These calculated values have been blurred a little, so none is exact.

Result for the In_Si defect coordinated to 2 Ge and 2 Si at site 1 in plane 5 of Si₀.₅Ge₀.₅/a-Ni₀.₅₀(Si,Ge)0.50 junction sample 3, approximate r2SCAN (VASP, relaxed, spin orbit: False) level, electron SBH shift: about 0.64 eV.
Here the conduction-band offset (Mo₀.₇₅W₀.₂₅S₂ minus WTeS) for Mo0.75W0.25S2 on WTeS is given by approximate r2SCAN+rVV10 with HSE06 band edges as about 0.3 eV.
Checked the approximate DFT (r2SCAN) segregation energy from bulk In₀.₂₅Ga₀.₇₅N for Al in place of Ga or In at the interface of In0.25Ga0.75N on GaN(0001) (0.71×10¹⁴ per cm²) and got 0.02 eV.
For Niᵢ diffusion in hafnium oxide (HfO₂) (Pca2₁, polar orthorhombic, doubly positive, unpaired electrons: 2), approximate DFT (r2SCAN) gives the migration barrier along [0 0 1] as 2.5 eV.
With approximate DFT (r2SCAN), the strongest segregation energy for the Cl impurity in Ni at T = 750 K is about -1.86 eV.
For F as an interstitial at the interface of GaP on Si(001) (0.84×10¹⁴ per cm²), the segregation energy from bulk GaP expected from approximate DFT (r2SCAN) is about -0.17 eV.
With the approximate r2SCAN+rVV10 with HSE06 band edges functional, the valence-band offset (PdS₂ minus LaOCl) for a lanthanum oxychloride/palladium disulfide heterobilayer (remark: this method failed a lab check: barrier for holes) works out to 2.1 eV.
